Predictions of a model fitted to DFT (not simulated directly).

Q: What does ML-DFT-r2SCAN give for LaVIn3 (#1)?
A: The ΔH_f is -0.38 eV atom⁻¹.

Task: estimate the ML-r2SCAN+U result for Ba4Li6Cr5Si12O38 (P-1).
Answer: ΔH_f -2.96 eV atom⁻¹

Task: estimate the ML-DFT-r2SCAN result for ScSiAgSn4Te6S2 (#2).
Answer: ΔH_f -0.49 eV atom⁻¹

Task: estimate the ML-r2SCAN+rVV10 result for Sc4Mg4O3 (#216).
Answer: ΔH_f -1.67 eV atom⁻¹